{"formula": "InAs1−xPx (x = 0.8125)/In0.25Ga0.75As0.5625Sb0.4375 grown on In0.25Al0.75Sb(001)", "xc": "ML-HSE06 with spin–orbit coupling", "remark": "this method failed a lab check", "VBM of InAs0.1875P0.8125 relative to In0.25Ga0.75As0.5625Sb0.4375 [eV]": -0.5}